Machine-learning estimates:

Crystal, Method, Result
tetragonal rubidium tetrafluoroaluminate (100) on tetragonal strontium disulfide (100), ML-r2SCAN+rVV10 with HSE06 band edges, hole barrier from RbAlF4 into SrS2 -6.28 eV
"monoclinic strontium metaniobate (011) on ReO3-type scandium fluoride (110), fit 3", ML-r2SCAN+rVV10 with HSE06 band edges, hole barrier from SrNb2O6 into ScF3 2.98 eV
hexagonal scandium oxysulfide (0001) on rhombohedral NaInS2(10-11), ML-r2SCAN+rVV10 with HSE06 band edges, hole barrier from Sc2O2S into NaInS2 0.39 eV
P-3m1 ZrS2(0001) on P63mc BeO(10-10), ML-r2SCAN+rVV10 with HSE06 band edges, hole barrier from ZrS2 into BeO 1.44 eV
hexagonal aluminum nitride (11-20) on tetragonal copper tungsten sulfide (001), ML-r2SCAN+rVV10 with HSE06 band edges, hole barrier from AlN into Cu2WS4 0.11 eV
tetragonal copper indium sulfide (110) on cubic lead sulfide (110), ML-r2SCAN+rVV10 with HSE06 band edges, hole barrier from CuInS2 into PbS -0.23 eV
cubic carbon(111) on orthorhombic inverse perovskite Sr3SiO(100), ML-r2SCAN+rVV10 with HSE06 band edges, hole barrier from C into Sr3SiO -1.67 eV
"orthorhombic strontium hafnate (001) on tetragonal Si3Ge(112) [diamond structure (110)], fit 3", ML-r2SCAN+rVV10 with HSE06 band edges, hole barrier from SrHfO3 into Si3Ge -4.29 eV
"hexagonal beryllium oxide (10-10) on trigonal zirconium diselenide (0001), fit 2", ML-r2SCAN+rVV10 with HSE06 band edges, hole barrier from BeO into ZrSe2 -2.42 eV
rhombohedral sodium yttrium sulfide (10-14) on monoclinic Ba2ZnO3(001), ML-r2SCAN+rVV10 with HSE06 band edges, hole barrier from NaYS2 into Ba2ZnO3 0.97 eV
cubic barium zirconate (100) on tetragonal tin dioxide (110), ML-r2SCAN+rVV10 with HSE06 band edges, hole barrier from BaZrO3 into SnO2 0.79 eV
tetragonal silver indium selenide (110) on cubic zinc telluride (100), ML-r2SCAN+rVV10 with HSE06 band edges, hole barrier from AgInSe2 into ZnTe -0.40 eV